Machine-learning estimates, not calculations

At the ML-estimated r2SCAN+rVV10 level, NdCd(110) on top of TmTl(111) shows a W_sep of 1.81 J m-2.

At the ML-estimated r2SCAN+rVV10 level, P6/mmm NdGa2(10-11) on P63/mmc Mo2GaC(0001) shows a W_sep of 3.65 J m-2.

At the ML-estimated r2SCAN+rVV10 level, Ti(0001) on top of Zr5Si3(10-10) shows a W_sep of 4.16 J m-2.

At the ML-estimated r2SCAN+rVV10 level, BaO(100) on top of ZnSe(110) shows a W_sep of 0.63 J m-2.

At the ML-estimated r2SCAN+rVV10 level, TaMoN(001) on top of V5Si3(100) shows a W_sep of 2.93 J m-2.

At the ML-estimated r2SCAN+rVV10 level, Li2S(110) on top of GdTaO4(001) shows a W_sep of 0.92 J m-2.

According to ML-estimated r2SCAN+rVV10, Fm-3m Pd(110) on P4mm BaTiO3(100) (remark: this method failed a lab check: work of separation) has a W_sep of 1.76 J m-2.

At the ML-estimated r2SCAN+rVV10 level, R-3m KLaTe2(0001) on F-43m GaN(110) shows a W_sep of 0.37 J m-2.

At the ML-estimated r2SCAN+rVV10 level, Fd-3m LiZn(110) on Fddd Sc2S3(001) (remark: this method failed a lab check: work of separation) shows a W_sep of 1.26 J m-2.

According to ML-estimated r2SCAN+rVV10, Fm-3m Rb2O(111) on P-3m1 CaO2H2(0001) has a W_sep of 0.3 J m-2.

According to ML-estimated r2SCAN+rVV10, P21/m HfTe3(001) on Cmce Ba2PdF6(100) (remark: this method failed a lab check: work of separation) has a W_sep of 0.15 J m-2.

At the ML-estimated r2SCAN+rVV10 level, Sn(110) on top of LiH(100) (remark: this method failed a lab check: work of separation) shows a W_sep of 0.36 J m-2.

At the ML-estimated r2SCAN+rVV10 level, CdTe(111)B on top of CdAs2(100) shows a W_sep of 0.81 J m-2.

At the ML-estimated r2SCAN+rVV10 level, Cmcm CaAg(010) on I222 Ag2BaSnS4(100) (remark: this method failed a lab check: work of separation) shows a W_sep of 1.39 J m-2.

At the ML-estimated r2SCAN+rVV10 level, P63/mmc Co(0001) on P63/mcm Nb5N6(0001) shows a W_sep of 2.56 J m-2.

According to ML-estimated r2SCAN+rVV10, Pd2Si(11-21) on top of ZrGe(010) has a W_sep of 2.57 J m-2.